Machine-learning estimates, not calculations

compound  symmetry  system  theory  remark  result
w-AlN  -  As_N-Ga_N pair  surrogate HSE06  shallow levels aren't counted  energy of the 0/-1 transition above the valence band top 3.85 eV
4H-SiC  P63mc  pair made of vanadium replacing silicon and indium replacing carbon  estimated hybrid DFT (HSE06)  -  E_bind (positive = bound) for Fermi energy at mid-gap 1.51 eV
corundum (Al2O3)  -  substitutional carbon on the oxygen sublattice paired with iron replacing an aluminum atom  ML-HSE06  -  neutral complex dissociation energy 1.19 eV
zinc-blende SiGe  -  Pt substituting for Si adjacent to the F interstitial, an ordered alloy  ML-predicted HSE06  -  energy gain upon Pt_Si(-1) + F_i(+1) → Pt_Si–F_i(0) 0.72 eV